| formula | space group | case | method | remark | result |
|---|---|---|---|---|---|
| YSi2 (11-20) [P6/mmm] deposited on BeS (110) [F-43m] | - | - | ML-r²SCAN+rVV10 | this method failed a lab check | work of separation per unit area 0.49 J/m2 |
| non-crystalline Si0.88La0.12O1.484N0.304 | - | - | ML-r²SCAN | a learned potential made the glass | estimated Eg including tail states 3.60 eV |
| CaZnSi2As4 | I-4 | (1 0 0) facet | ML-r²SCAN | - | γ_surf 0.54 J/m2 |
| Ba7PtCr8O32 | P1 | - | ML-r²SCAN | - | modulus of rigidity 19.3 GPa |
| 1L Bi2Te3 supported on TaSe2 | - | - | ML-r²SCAN+rVV10 with HSE06 band edges | this method failed a lab check | electron barrier height 0.32 eV |
| C18H15ClO4 | P2_1 | (2 0 -1) facet | ML-r²SCAN+rVV10 | - | ionisation energy 5.43 eV |
| cadmium pyroborate | P-1 | (1 -1 0) facet | an ML model of the study of adsorption in HSE06 (starting from r²SCAN's structures) | - | HSE06 adsorption energy of H 0.68 eV |
| Cs2Bi8Se13 | P2_1/m | (Se_Bi + Bi_Se) defect complex, charge: 0 | ML-r²SCAN+rVV10 | - | defect formation energy E_form of a closely spaced antisite pair 2.39 eV |
| Tb on GaAs(001) | - | - | ML-r²SCAN | - | interface energy per unit area -3.69 J/m2 |
| non-crystalline Ge28Te41Se31 | - | - | ML-r²SCAN | a learned potential made the glass | static relative permittivity εr 16.1 |
| Ge2SeS | Pmc21 | Sb on Ge's site | ML-HSE06 | further charges may be stable | (+/0) thermodynamic transition level above the valence band edge 1.25 eV |
| AgMg (110) on an Al2O3 (01−12) (corundum type) substrate | - | - | ML-r²SCAN+rVV10 | this method failed a lab check | interface separation energy 1.25 J/m2 |
| Fm-3m KF(100) on R-3c PrAlO3(10-11) | - | - | ML-r²SCAN+rVV10 with HSE06 band edges | 4f levels left out | VBO (KF − PrAlO3) -2.15 eV |
| 1L BiOCl supported on TaC (100) | - | - | ML-r²SCAN+rVV10 with HSE06 band edges | this method failed a lab check | electron barrier height -0.49 eV |
| Sc3TaTe2S2 | Pc | - | ML-r²SCAN | - | estimated energy gap 0.00 eV |
| amorphous Si53Y27Al20 oxynitride with 19% N | - | - | ML-r²SCAN | a learned potential made the glass | static relative permittivity εr 9.5 |
| BiTiO3Br | C2/m | - | ML-HSEsol | without LO-TO splitting | highest Γ-point phonon frequency 777 cm^-1 |
| InGaAs2 covered by a-Hf0.7Ti0.3O2 | - | - | ML-r²SCAN with hybrid band edges | a learned potential made the glass; this method failed a lab check | CBO (Hf0.7Ti0.3O2 − InGaAs2) 2.19 eV |
| BiY3Te4 | Cc | interstitial Bi, in the growth that favours it most | ML-r²SCAN+rVV10 with HSE06 band edges | further charges may be stable | formation energy (EF = Eg/2) 1.99 eV |
| NaInGe | P4/nmm | - | ML-r²SCAN | - | ωp 1.96 eV |
| OsVS4 homobilayer | - | - | ML-r²SCAN+rVV10 | this method failed a lab check | separation energy per unit area 0.371 J/m2 |
| Ca3BaTi8Br40 | Cm | - | ML-PBE0 | - | static εr 8.0 |
| Sr3HfV2O9 | P-3m1 | migration of the O vacancy, path: the easiest | ML-r²SCAN on a learned potential's paths | - | migration energy barrier 0.63 eV |
| Cs4MnS4O | P-1 | O vacancy, under the most favorable growth conditions for the defect | ML-r²SCAN+rVV10 with HSE06 band edges | further charges may be stable | formation energy (EF = Eg/2) 0.62 eV |
| Zn3Ga2GeS4O2 | P1 | - | ML-r²SCAN | - | high-frequency dielectric constant 5.98 |
| Ba3In2(SbO4)4 | P2_1/c | - | ML-HSE06 | - | ΔEf -1.91 eV atom⁻¹ |
| Ca3FeIrO6 | R-3c | - | ML-r²SCAN+U | - | modulus of rigidity 62 GPa |
| V5WMo4 | P4/mmm | (0 0 1) facet | ML-r²SCAN | - | H adsorption energy (r2SCAN) -0.99 eV |
| NaLiZnV2O7 | Pmc2_1 | - | ML-r²SCAN | - | electron effective mass m* 7.6 m_0 |
| MnGaSi | P4/nmm | (Si_Mn + Mn_Si) defect complex, charge: 0 | ML-r²SCAN | - | defect formation energy E_form of a closely spaced antisite pair 2.63 eV |
| In0.625Al0.375As0.625Sb0.375/MgS0.4375Se0.5625 on InP(110) | - | - | ML-HSE06 + SOC | this method failed a lab check | VBO (In0.625Al0.375As0.625Sb0.375 − MgS0.4375Se0.5625) 2.45 eV |
| ZrTiCuGa | Cm | - | ML-r²SCAN | - | room-temperature resistivity 76 micro-ohm cm |